Machine-learning estimates, not calculations

With ML-predicted r2SCAN+rVV10, we obtain for Ibam Ti6Ge5(010) on Pm-3m HoMg(100) a W_sep of 2.68 J/m2. Calculations on 6H SiC(0001)B covered by NaI(100) with ML-predicted r2SCAN+rVV10 yield a W_sep of 0.65 J/m2. Calculations on Ca3WO6(010) covered by LiPd(10-10) with ML-predicted r2SCAN+rVV10 (remark: this method failed a lab check: work of separation) yield a W_sep of 1.54 J/m2. With ML-predicted r2SCAN+rVV10, we obtain for ZnP2(001) covered by CaTi2O4(001) (remark: this method failed a lab check: work of separation) a W_sep of 0.92 J/m2. With ML-predicted r2SCAN+rVV10, we obtain for cubic ZnS(100) covered by KTaO3(100) a W_sep of 0.92 J/m2. With ML-predicted r2SCAN+rVV10, we obtain for Sr(001) deposited on ZnWO4(010) (remark: this method failed a lab check: a work of adhesion's change between two substrates) a W_sep of 1.36 J/m2. Calculations on Ir2Si(001) covered by NiB(010) with ML-predicted r2SCAN+rVV10 yield a W_sep of 3.19 J/m2. Calculations on β-Co(111) covered by Pa(101) with ML-predicted r2SCAN+rVV10 yield a W_sep of 5.08 J/m2.